# A fitted model's guesses for known or invented materials (not first-principles results)

compound & space group & theory & incompressibility [GPa] \\
\hline
HfMo2Fe9 & R-3m & ML-DFT-r2SCAN & 177 \\